Estimated by a model fitted to DFT

Pm-3m ThTe(110) on P4/mmm MnPt(001) / ML-estimated r²SCAN+rVV10 / work of separation 2.94 J/m²
orthorhombic TiB (101) deposited on cubic PrMg2 (111) / ML-estimated r²SCAN+rVV10 / work of separation 2.85 J/m²
tetragonal In (001) deposited on monoclinic Ni5Ge3 (100) / ML-estimated r²SCAN+rVV10 / work of separation 2.4 J/m²
Pm-3m BaSnO3(100) on P63/mmc LaSeF(10-10) / ML-estimated r²SCAN+rVV10 / work of separation 0.88 J/m²
cubic Mo3Ga (111) deposited on cubic CoAl (110) / ML-estimated r²SCAN+rVV10 / work of separation 3.89 J/m²
R-3m Y2C(0001) on P-1 In4Sn3O12(01-1) / ML-estimated r²SCAN+rVV10 (remark: this method failed a lab check: work of separation) / work of separation 4.23 J/m²
tetragonal TaAs (103) deposited on hexagonal WC (10-10) / ML-estimated r²SCAN+rVV10 / work of separation 2.22 J/m²
Ni(111) on Li2O(111) (antifluorite structure) / ML-estimated r²SCAN+rVV10 (remark: this method failed a lab check: a work of adhesion's change between two substrates) / work of separation 0.73 J/m²
P-3m1 MgI2(0001) on Fm-3m LiI(100) / ML-estimated r²SCAN+rVV10 / work of separation 0.16 J/m²
P6/mmm TiB2(10-11) on P63/mmc Hf(0001) / ML-estimated r²SCAN+rVV10 / work of separation 4.76 J/m²
CuPd(110) on OsO2(101) (rutile structure) / ML-estimated r²SCAN+rVV10 (remark: this method has passed no lab check, and failed one on pairs that react) / work of separation 1.99 J/m²
Pa-3 CuS2(100) on P42/nmc ZrO2(001) / ML-estimated r²SCAN+rVV10 (remark: this method failed a lab check: work of separation) / work of separation 0.38 J/m²
orthorhombic BaPd (010) deposited on rhombohedral Bi2Te2S (0001) / ML-estimated r²SCAN+rVV10 (remark: this method failed a lab check: work of separation) / work of separation 0.79 J/m²
I-43d Cu15Si4(100) on Pm-3m CsPbF3(100) / ML-estimated r²SCAN+rVV10 (remark: this method failed a lab check: work of separation) / work of separation 0.77 J/m²
rhombohedral RbErO2 (0001) deposited on trigonal MgBr2 (0001) / ML-estimated r²SCAN+rVV10 / work of separation 0.19 J/m²
hexagonal CuS (0001) deposited on cubic LiBr (100) / ML-estimated r²SCAN+rVV10 (remark: this method failed a lab check: work of separation) / work of separation 0.4 J/m²
orthorhombic Cu2SnTe3 (101) deposited on monoclinic TaTe2 (20-1) / ML-estimated r²SCAN+rVV10 / work of separation 0.45 J/m²
Fm-3m Ag(110) on F-43m HfPdSn(100) / ML-estimated r²SCAN+rVV10 (remark: this method failed a lab check: work of separation) / work of separation 2.08 J/m²
P63/mcm Zr5Al3C(10-11) on P63mc ZnO(10-10) / ML-estimated r²SCAN+rVV10 (remark: this method failed a lab check: work of separation) / work of separation 2.47 J/m²
Pnma Co2Si(100) on P-421m AgYTe2(001) / ML-estimated r²SCAN+rVV10 (remark: this method failed a lab check: work of separation) / work of separation 1.93 J/m²
AgMg (110) on a molybdenum disilicide-type WSi2 (101) substrate / ML-estimated r²SCAN+rVV10 (remark: this method has passed no lab check, and failed one on pairs that react) / work of separation 2.18 J/m²
hexagonal Be (0001) deposited on cubic HoS (100) / ML-estimated r²SCAN+rVV10 / work of separation 1.59 J/m²
cubic LuRh2 (110) deposited on cubic Nb (110) / ML-estimated r²SCAN+rVV10 / work of separation 4.58 J/m²
tetragonal Hf2Si (001) deposited on rhombohedral MgAl2Se4 (0001) / ML-estimated r²SCAN+rVV10 (remark: this method failed a lab check: work of separation) / work of separation 0.93 J/m²
Pm-3m Ti3AlN(110) on Fm-3m LiI(110) / ML-estimated r²SCAN+rVV10 (remark: this method failed a lab check: work of separation) / work of separation 1.28 J/m²
TaN (10-11) [P-6m2] deposited on cubic NdSe (100) / ML-estimated r²SCAN+rVV10 / work of separation 2.12 J/m²
Fm-3m Au(100) on I4/mmm Hf3Te2(001) / ML-estimated r²SCAN+rVV10 / work of separation 0.87 J/m²
hexagonal Pt2B (0001) deposited on cubic CoSi2 (111) / ML-estimated r²SCAN+rVV10 / work of separation 3.31 J/m²
orthorhombic PtGe (011) deposited on cubic Cu3Au (100) / ML-estimated r²SCAN+rVV10 / work of separation 2.49 J/m²
cubic ScB12 (100) deposited on orthorhombic Bi2TeO6 (010) / ML-estimated r²SCAN+rVV10 (remark: this method failed a lab check: work of separation) / work of separation 2.79 J/m²
tetragonal TaNi2 (110) deposited on tetragonal SrZnF4 (112) / ML-estimated r²SCAN+rVV10 (remark: this method failed a lab check: work of separation) / work of separation 1.51 J/m²
Sr(111) on KCl(001) (rock salt structure) / ML-estimated r²SCAN+rVV10 (remark: this method failed a lab check: a work of adhesion's change between two substrates) / work of separation 0.21 J/m²